Approximate values from a learned model for materials that may not exist (not first-principles results).

When P-3m1 CaZn2P2(0001) on Fm-3m TaN(100) is calculated with ML-r2SCAN+rVV10 (remark: this method failed a lab check), the work of separation is 1.30 J/m².

When a film of calcium zirconate (010) on SrCdO2(01-12) (P3_121) is calculated with ML-r2SCAN+rVV10 (remark: this method failed a lab check), the work of separation is 1.85 J/m².

When a film of ZrMo2(110) on cubic zinc sulfide (110) is calculated with ML-r2SCAN+rVV10 (remark: this method failed a lab check), the work of separation is 2.60 J/m².

When a film of cubic hafnium oxide (111) on LiPd(0001) is calculated with ML-r2SCAN+rVV10 (remark: this method failed a lab check), the work of separation is 1.49 J/m².

We ran ML-r2SCAN+rVV10 on a film of hexagonal cadmium selenide (0001)A on strontium bismuth tantalate (100) (remark: this method failed a lab check) and found that its work of separation is 0.88 J/m².

When a film of AlB2-type yttrium disilicide (10-10) on SRO(100) is calculated with ML-r2SCAN+rVV10 (remark: this method failed a lab check), the work of separation is 2.72 J/m².

We ran ML-r2SCAN+rVV10 on a film of praseodymium(0001) on dihafnium silicide (101) (remark: this method failed a lab check) and found that its work of separation is 2.58 J/m².

When Fm-3m SrSe(100) on P-6m2 NbN(10-10) is calculated with ML-r2SCAN+rVV10 (remark: this method failed a lab check), the work of separation is 0.55 J/m².

We ran ML-r2SCAN+rVV10 on a film of nickel monosilicide (011) on Ir2Si(001) (remark: this method failed a lab check) and found that its work of separation is 3.78 J/m².

We ran ML-r2SCAN+rVV10 on a film of Nb3Au(110) on CdZnTe2(100) [zincblende (110)] (remark: this method failed a lab check) and found that its work of separation is 2.28 J/m².

We ran ML-r2SCAN+rVV10 on a film of Nb5B6(010) on dirhodium phosphide (111) (remark: this method failed a lab check) and found that its work of separation is 4.24 J/m².

We ran ML-r2SCAN+rVV10 on a film of platinum(II) sulfide (100) on dysprosium dihydride (111) (remark: this method failed a lab check) and found that its work of separation is 2.57 J/m².